Learned estimates of DFT results for possibly hypothetical materials (not simulated directly):

BaNdCuS3 [Pnma], (101) surface, from the bulk band edges
functional: ML-DFT-r2SCAN
remark: 4f levels left out
ionization energy: 5.26 eV

iron boride (FeB) [Cmcm], B vacancy migration, path: the easiest
functional: ML-r2SCAN on a learned potential's paths
activation barrier for hopping: 0.72 eV

glassy Zr54Ni25Ti6P15
functional: ML-DFT-r2SCAN
remark: a learned potential made the glass
formation energy E_f: -0.57 eV atom⁻¹

glassy Ta85Nb11Ni4
functional: ML-DFT-r2SCAN
remark: a learned potential made the glass
formation energy E_f: 0.17 eV atom⁻¹